1. C₁₄H₁₆N₁₄Mg (space group No. 12): ML-r2SCAN+rVV10 cohesive energy Ec 4.81 eV atom⁻¹
2. Ca₂RhMn₃Ge₄ (space group No. 216): ML-DFT (r2SCAN) cohesive energy Ec 3.97 eV atom⁻¹
3. FeIr₆Cu (space group No. 123): ML-DFT (r2SCAN) cohesive energy Ec 6.32 eV atom⁻¹
4. Ge₃InP₅ (space group No. 8): ML-r2SCAN+rVV10 cohesive energy Ec 3.65 eV atom⁻¹
5. ZnMgAuSn (space group F-43m): ML-DFT (r2SCAN) cohesive energy Ec 2.58 eV atom⁻¹
6. LaMg (space group No. 87): ML-DFT (r2SCAN) cohesive energy Ec 2.93 eV atom⁻¹
7. Co₂RhGa₃ (space group No. 123): ML-DFT (r2SCAN) cohesive energy Ec 4.29 eV atom⁻¹
8. Al₃O₄ (space group No. 1): ML-DFT (r2SCAN) cohesive energy Ec 6.25 eV atom⁻¹
9. Zr₃TiPb₂N₂ (space group No. 156): ML-DFT (r2SCAN) cohesive energy Ec 5.71 eV atom⁻¹
10. PdCu₂Be₆ (space group No. 139): ML-r2SCAN+rVV10 cohesive energy Ec 4.24 eV atom⁻¹
11. ordered ZnTe₀.₈S₀.₂ (space group No. 156): ML-r2SCAN+rVV10 cohesive energy Ec 2.71 eV atom⁻¹
12. Y2Ga2N (space group Pmmn): ML-DFT (r2SCAN) cohesive energy Ec 4.84 eV atom⁻¹
13. Ni2Rh2Ir5 (space group R-3m): ML-DFT (r2SCAN) cohesive energy Ec 6.20 eV atom⁻¹
14. ZnBi₃ (space group No. 13): ML-DFT (r2SCAN) cohesive energy Ec 1.98 eV atom⁻¹
15. CaLaGa₂ (space group No. 225): ML-DFT (r2SCAN) cohesive energy Ec 3.50 eV atom⁻¹
16. La3Ir4Al7 (space group C2/m): ML-DFT (r2SCAN) cohesive energy Ec 5.51 eV atom⁻¹
17. MnHfGa (space group No. 156): ML-DFT (r2SCAN) cohesive energy Ec 4.51 eV atom⁻¹
18. SiAs₂S₅ (space group No. 13): ML-r2SCAN+rVV10 cohesive energy Ec 3.62 eV atom⁻¹
19. Tl₂Zn₂Br₃Cl₃ (space group No. 33): ML-r2SCAN+rVV10 cohesive energy Ec 2.84 eV atom⁻¹
20. Pd₇SnSb₂Te₂ (space group No. 139): ML-DFT (r2SCAN) cohesive energy Ec 3.87 eV atom⁻¹
21. MgLa₂O₄ (space group No. 62): ML-DFT (r2SCAN) cohesive energy Ec 6.33 eV atom⁻¹
22. CdMgSn₂Sb₄ (space group No. 156): ML-r2SCAN+rVV10 cohesive energy Ec 2.69 eV atom⁻¹
23. TeS₂ (tellurium disulfide) (space group No. 5): ML-DFT (r2SCAN) cohesive energy Ec 2.68 eV atom⁻¹
24. Cu₃TeSe₂ (space group No. 44): ML-DFT (r2SCAN) cohesive energy Ec 3.29 eV atom⁻¹